crystal  symmetry  functional  phonon cutoff frequency [cm^-1]
Cs4Rb6Ag5As5  P2_1  ML-r²SCAN+rVV10  228
ZrAs2O7 (zirconium pyroarsenate)  P-1  ML-r²SCAN+U  1028
Ti2Nb3Rh2Au3  Pmma  ML-DFT-r2SCAN  271
SrPdF4  I4/mcm  ML-DFT-r2SCAN  558